Machine-learning estimates, not calculations

| formula | symmetry | system | functional | result |
|---|---|---|---|---|
| wurtzite GaN | P63mc | complex of C at a Ga site and P on the Ga site | surrogate HSE06 | binding energy (Fermi level at the conduction band's bottom) 1.58 eV |
| zinc-blende GaAs | - | first-neighbour pair formed by the Cl_As substitutional defect and the Y_Ga substitutional defect | estimated HSE06 | stabilization energy of the pair in Cl_As(+1) + Y_Ga(0) → Cl_As–Y_Ga(+1) 0.52 eV |
| 4H-SiC | - | Ba on C's site next to N on C's site | ML-predicted HSE06 | binding energy (positive if they attract) (Fermi level at mid-gap) 0.83 eV |
| monoclinic HfO2 | - | nearest-neighbor pair of an O_i interstitial and P replacing a Hf atom | ML-HSE06 | binding energy at E_F = mid-gap 1.37 eV |
| crystalline InGaZnO4, with Ga and Zn ordered in rows | - | first-neighbour pair formed by the W-on-Ga substitution and the N-on-O substitution | ML-estimated HSE06 | Fermi-level-dependent binding energy at the valence band's top -2.92 eV |
| wurtzite AlN | - | Mn_Al-Sn_Al pair | estimated HSE06 | fixed-charge binding energy for Mn_Al(-1) + Sn_Al(-1) → Mn_Al–Sn_Al(-2) -0.21 eV |
| zinc-blende SiGe | - | complex of a S_Ge substitution and a sodium atom at an interstitial site, an ordered alloy | ML-HSE06 | binding energy (Fermi level at the conduction band's bottom) 0.75 eV |
| hexagonal La2O3 | P-3m1 | N_O substitutional defect immediately neighbouring the Na-on-La substitution | estimated HSE06 | binding energy (attraction positive) for N_O(-1) + Na_La(-2) → N_O–Na_La(-3) -0.44 eV |
| HfZrO4 | Pc | complex of Y occupying one Hf site and the Cr_i defect at nearest-neighbour separation, an ordered alloy | ML-predicted HSE06 | binding energy (positive if they attract) (Fermi level at mid-gap) 0.53 eV |
| rhombohedral LaAlO3 | - | La_Al-P_O complex | surrogate HSE06 | binding energy for La_Al(0) + P_O(+1) → La_Al–P_O(+1) 0.84 eV |
| h-BN | P63/mmc | Mg on B's site next to Na on B's site | ML-estimated HSE06 | binding energy (positive if they attract) (Fermi level at the conduction band's bottom) -0.99 eV |
| β-Ga2O3 | - | nearest-neighbour pair of a single Ag atom replacing Ga and F at a site normally held by O | estimated HSE06 | association energy for Ag_Ga(-2) + F_O(+1) → Ag_Ga–F_O(-1) 1.5 eV |
| diamond-cubic Ge | Fd-3m | S on Ge's site next to interstitial O | estimated HSE06 | binding energy (positive if they attract) (S_Ge(+1) + O_i(0) → S_Ge–O_i(+1)) 0.47 eV |
| rutile TiO2 | P42/mnm | complex of magnesium replacing a titanium atom and a Ni_i interstitial | ML-predicted HSE06 | binding energy (positive if they attract) (between neutral defects) 4.23 eV |
| silicon | - | Cd atom occupying a Si site next to an extra, interstitial Co atom | surrogate HSE06 | binding energy of the pair in charge state -1 1.18 eV |
| α-quartz SiO2 | - | C_Si-Sr_Si pair | ML-HSE06 | energy released by the reaction C_Si(0) + Sr_Si(-2) → C_Si–Sr_Si(-2) 1.33 eV |